Approximate values from a learned model for real and hypothetical materials

| crystal | space group | functional | E$_{coh}$ per atom [eV/atom] |
|---|---|---|---|
| Ba$_8$RhPd$_2$ | Cm | ML-r2SCAN | 3.03 |
| BaFeRhP2 | I-4m2 | ML-r2SCAN | 4.71 |
| TiNb$_2$ | Fmmm | ML-r2SCAN | 5.81 |
| Tl$_7$KSi$_8$ | Pa$\bar{3}$ | ML-r2SCAN | 3.15 |